Learned estimates of DFT results for materials that may not exist (not simulated directly):

[ML-r2SCAN+rVV10] ZnGa2SnN4 in Pc: bulk elastic modulus = 178 GPa
[ML-r2SCAN+rVV10] K6MgO4 in P63mc: bulk elastic modulus = 41.2 GPa
[ML-r²SCAN] NdCd in Pm-3m: bulk elastic modulus = 51.8 GPa
[ML-r²SCAN] VTcBe4 in F-43m: bulk elastic modulus = 192 GPa
[ML-r²SCAN] Ba2Sr2Al6Ga5Pt5 in R32: bulk elastic modulus = 78 GPa
[ML-r²SCAN] V14Co2Ir8Pd in P-3m1: bulk elastic modulus = 252 GPa
[ML-r²SCAN] YTe2 in P-1: bulk elastic modulus = 28.6 GPa
[ML-r²SCAN] Ti2V2Cu19Rh in P-1: bulk elastic modulus = 162 GPa